Estimates, from a fitted model

For each compound: ML-estimated band gap energy [electron volts]; ML-estimated static dielectric constant; ML-estimated formation enthalpy [eV per atom]; ML-estimated volume per atom [Å³ per atom]
Hf0.2Zr0.8CO4 = 5.76 11.8 -2.7 11.15
monoclinic Na2.91Ag0.09FeS3 [P2_1/c] = 1.50 9.9 -1.1 22.0
orthorhombic Mg2SnTe4 [Pnma] = 0.79 13.4 -0.67 31.6
InAs2Se4I = 1.62 31.1 -0.28 27.9
tetragonal Ca3Fe2O5F2 [I4/mmm] = 2.42 16.7 -2.9 12.30
BaZnSe2 = 2.68 12.7 -1.6 27.4
orthorhombic yttrium oxide bromide [Pmmn] = 5.86 10.5 -3.3 21.6
Lu0.48Yb0.52VS4 = 1.31 12.6 -1.4 21.8
Al0.17Sn0.83O2 = 4.13 12.5 -2.1 11.28
Ba2ZnP2O8 = 6.20 8.8 -3.0 14.86
Bi2B2Cl2O5 = 3.49 18.9 -1.9 15.23
In2FeS3.9Se0.1 = 1.40 13.5 -0.69 22.1
CaMg2N1.7P0.3 = 2.60 15.8 -1.0 14.15
La2Al0.0165Ga0.3135SbS5 = 1.88 22.6 -1.7 24.2
Gd2ZrZn0.95Ni0.05O6 = 4.74 24.2 -3.4 12.61
CuBiSe5.4S0.6P2 = 1.28 17.7 -0.22 24.3
Tl6BiSe6 = 0.74 40.7 -0.32 29.1
tristrontium dinitride = 0.99 16.7 -0.70 22.8
In0.44Al1.56HgSe4 = 2.21 11.6 -0.77 25.8
Ca2PrNbO6 = 3.87 30.4 -3.4 13.62
K2Nd2Ti3S10 = 1.18 32.0 -1.8 23.2
K6Mg(TeO5)2 = 3.86 8.8 -1.9 15.70
Tb4Sn(TeO)4 = 0.67 20.4 -2.4 22.0
cubic Ba0.4Pb0.6Se [Fm-3m] = 1.19 61 -1.2 31.7
Zr1.6Ta0.4N3.03O0.12 = 1.72 45.1 -1.6 11.43
CaIn1.85Nd0.15O4 = 4.05 15.3 -2.4 12.66
TlSmSe1.2S0.8 = 1.65 24.4 -1.6 28.3
Sr0.4Ba0.6SnS3 = 1.93 16.7 -1.3 24.6
CsYbSiS4 = 2.52 9.7 -1.6 26.3
Li0.88Ag0.12AlSe2 = 3.41 8.0 -1.2 22.6
Zn0.94Ni0.06Se2O5 = 3.77 9.8 -1.1 13.82
K0.25BaNa0.75CeS3 = 2.48 13.0 -2.2 27.7